According to ML-r2SCAN, Ga3 Ge1 Ta2 in Amm2, #38 has a formation enthalpy of -0.21 eV per atom. At the ML-r2SCAN level, Au6 Sc1 Sr5 in Cmmm, #65 shows a formation enthalpy of -0.73 eV per atom. According to ML-r2SCAN, Al2 Mo3 N9 W3 in P4mm, #99 has a B0 of 324 GPa. According to an ML model of the study of a defect (r²SCAN+rVV10, against HSE06's band edges, with one trapped carrier's self-interaction removed), a Sb substitutional on Se in BeSe (beryllium selenide) in F-43m, #216 (remark: further charges may be stable) has an E_form (mid-gap Fermi level, growth conditions favoring the defect) of 1.54 eV. According to ML-HSE06, Cs4 Hf1 O4 in I-4, #82 has an estimated band-gap energy of 4.19 eV. According to ML-r²SCANh, Sr3WO6 (tristrontium tungstate) in P21/c, #14 (remark: without LO-TO splitting) has a maximum zone-center phonon frequency (no LO-TO splitting) of 804 cm^-1. According to ML-r²SCAN+rVV10, Bi8 Hf1 Ti1 Zr6 in Pmmn, #59 has a plasma energy of 3.61 eV. According to ML-r²SCAN+rVV10, Y7ScSb4Pt8 in P2/m has a plasma energy of 2.73 eV. At the ML-r2SCAN level, Nd2 O4 Zn1 in Pnma, #62 shows a low-frequency dielectric constant of 13.6. At the ML-r2SCAN level, the (11-1) surface plane of Ag5 Au4 Pt2 in C2, #5 shows a work function of 4.74 eV. According to ML-r²SCAN+rVV10, monolayer HfS2 on As(0001) has a work per unit area to rigidly separate the interface of 0.28 J/m2. At the ML-r2SCAN level, NaAg(NO2)2 (sodium silver nitrite) in Fdd2, #43 shows an ε∞ of 2.88. At the ML-r²SCAN+rVV10 level, a neutral Sb vacancy in GeSb3Te6 in P21/m (Sb-rich) shows a defect formation energy of 0.58 eV. At the ML-r²SCAN with HSE06's shift level, a-Ge0.28Sb0.22S0.5 (remark: a learned potential made the glass; this method failed a lab check) shows an estimated Tauc bandgap Eg of 1.00 eV. At the ML-r²SCAN+rVV10 with HSE06 band edges level, La (111) deposited on polar orthorhombic hafnia-structured ZrO2 (210) shows an Ec − EF at the interface of 0.97 eV. According to ML-r²SCAN+rVV10, Nb(110) on Pt2Si(101) (ThH2 structure) (remark: this method failed a lab check) has an interface separation energy of 3.88 J/m2. According to ML-r²SCAN+rVV10, the (11-2) surface plane of C1 La3 Te2 in C2/c, #15 has a work function of 2.76 eV. According to ML-r2SCAN, the AuZn/ZnO (0001) interface has a γ_int of 0.76 J/m2. At the ML model of a dielectric-dependent hybrid + spin-orbit coupling level, a BiLuO3/BaSnO3 heterostructure, (001) orientation, at the in-plane lattice constant of SrTiO3 (remark: this method failed a lab check) shows a conduction band offset of BaSnO3 with respect to BiLuO3 of -1.70 eV. At the ML-r²SCAN+U+rVV10 level, Rb2NiCl5 in I4mm shows a hole mass of 1.97 m₀. At the ML-r²SCAN+rVV10 level, a-Ge0.2Sb0.41Te0.22Se0.17 (remark: a learned potential made the glass) shows a Young's modulus E of 27.2 GPa. At the ML model of a dielectric-dependent hybrid + spin-orbit coupling level, a NaSbO3/Sr0.5Pb0.5TiO3 heterostructure, (001) orientation, at the in-plane lattice constant of BiAl0.5Y0.5O3 (remark: this method failed a lab check) shows a conduction band offset of Sr0.5Pb0.5TiO3 with respect to NaSbO3 of 1.06 eV. According to ML-r2SCAN, RhPb on AlAs(110) has a γ_int of 0.56 J/m2. At the ML-r²SCAN+rVV10 level, La2 O5 S2 Ti2 in I4/mmm, #139 shows an estimated band-gap energy of 1.19 eV. According to ML-r2SCAN, Hf4 Rh1 Ru3 in I4mm, #107 has a shear modulus of 91 GPa. According to ML-r²SCAN+rVV10, a-Sn0.2Ba0.19Se0.31S0.3 (remark: a learned potential made the glass) has a ρ of 4.69 g cm⁻³. According to ML-r2SCAN, dilute-limit Al incorporation in Hf (hafnium metal) in P63/mmc, #194 has a solution energy referenced to the solute's elemental chemical potential of -0.63 eV. According to ML-r²SCAN+rVV10, Cu (001) deposited on Li2O (111) (remark: this method failed a lab check) has an interface separation energy of 0.67 J/m2. According to ML-PBEsol, the (21-30) surface of Y10In3As3 in P-62m has a work function of 3.58 eV. According to ML-r²SCAN with HSE06 band edges, a Li substitutional on Mg in Ba2 C6 Mg1 N6 O6 in R-3, #148 (remark: further charges may be stable) has a (0/−) defect level above the top of the valence band of 1.22 eV. According to ML-r2SCAN, Co6 La12 S1 in Im-3, #204 has a plasma energy of 1.74 eV. According to ML-r2SCAN, the (310) surface plane of Al1 In2 P3 in Cmc21, #36 has a γ_surf of 0.76 J/m2.